Properties predicted by machine learning for known or invented materials (not simulated directly):

Compound & Space group & System & Functional & Diffusion energy barrier [eV] \\
\hline
Ti$_4$MnV$_2$O$_{12}$ & P-4 & Mn$_{i}$ diffusion, ion charge: 3, path: the easiest & ML-HSE06 on a learned potential's paths & 1.40 \\
Li2GeSe3 & Imm2 & Li migration by the vacancy mechanism, path: the easiest & ML-r²SCAN on a learned potential's paths & 0.38 \\
Ra7Sr3ZrNb14O47 & C2 & Ra migration by the vacancy mechanism, charge: 2, path: the easiest & ML-HSE06 on a learned potential's paths & 2.22 \\
KIn$_4$ & I4/mmm & V$_{In}$ migration, path: the easiest & ML-r²SCAN on a learned potential's paths & 0.30 \\
Tb$_3$MgRu$_2$ & P4/mmm & V$_{Tb}$ migration, path: the easiest & ML-r²SCAN on a learned potential's paths & 0.90 \\
SnIr$_2$O$_7$ & P2$_1$/c & V$_{Sn}$ migration, ion charge: 3, path: the easiest & ML-HSE06 on a learned potential's paths & 2.42 \\
AuOI & P4/nmm & V$_{I}$ migration, path: the easiest & ML-r²SCAN+rVV10 on a learned potential's paths & 0.85 \\
Co2Zn2Ge & P-3m1 & Zn migration by the interstitial mechanism, path: the easiest & ML-r²SCAN on a learned potential's paths & 0.42 \\